Within ML-r²SCAN, a neutral Zr vacancy defect (Vac$_\text{Zr}$) in Ba$_{3}$CaO$_{12}$Zr$_{4}$ (space group I4mm) (Zr-rich conditions) is found to have a defect formation enthalpy ΔH$_{f}$ of 15.63 eV.
non-crystalline Hf$_{34}$Al$_{13}$Se$_{53}$ was studied in ML-r2SCAN+rVV10 (remark: a learned potential made the glass), where its formation energy equals -1.26 eV/atom.
the (210) BaLa$_{2}$O$_{5}$Pt surface (space group P4/mbm) (from the bulk band edges) was studied in ML-r²SCAN, where its IP equals 3.91 eV.
Within ML-HSE06, the (100) Mo$_{9}$S$_{26}$ surface (space group Cm) (from the bulk band edges) is found to have an IP of 5.79 eV.
Within ML-r2SCAN with HSE06 band edges, O-terminated diamond (001) with a VIr$_{3}$ overlayer (remark: this method failed a lab check) is found to have a Schottky barrier Φ$_{n}$ of 3.35 eV.
C$_{8}$H$_{28}$Cl$_{8}$N$_{4}$O$_{2}$Sn (space group P$\bar{1}$) was studied in ML-r²SCAN, where its predicted electronic band gap equals 3.67 eV.
Within ML-r²SCAN, CsMnScSe$_{3}$ (space group Cmcm) is found to have a predicted electronic band gap of 1.76 eV.
Within an ML model of a learned potential, non-crystalline Ga$_{13}$Ge$_{15}$Si$_{34}$As$_{38}$ is found to have a density of 4.34 g/cc.